# Machine-learning estimates (not first-principles results)

ML-DFT-r2SCAN gives the (010) surface of KAgI2 (C2/c) an ionization energy of 5.66 eV. ML-DFT-r2SCAN gives the FrAsP2O8(10-10) surface (#147) an ionization energy of 8.00 eV. ML-DFT-r2SCAN gives the (121) surface of Al2AsP (I4/m) an ionization energy of 5.71 eV. ML-r²SCAN+rVV10 predicts that the (010) surface of Cd7InP16 (P1) has an ionization energy of 4.77 eV. ML-DFT-r2SCAN predicts that the SrTiAl2O6(013) surface (#2) has an ionization energy of 6.48 eV. ML-DFT-r2SCAN predicts that the (11-3) surface of BeMnAlBO6 (P21/c) has an ionization energy of 7.06 eV. ML-r²SCAN+rVV10 gives the Al2Ga2GeSb2Te(011) surface (#18) an ionization energy of 4.94 eV. ML-DFT-r2SCAN gives the ZnNaP(103) surface (#129) an ionization energy of 3.61 eV.